ML estimates (not simulated directly):

Q: What does ML-DFT (r2SCAN) give for Li₂MgH₄ [No. 20]?
A: The static dielectric constant κ is 11.0.

Q: What does ML-DFT (r2SCAN) give for BaPdF₄ [No. 140]?
A: The static dielectric constant κ is 6.14.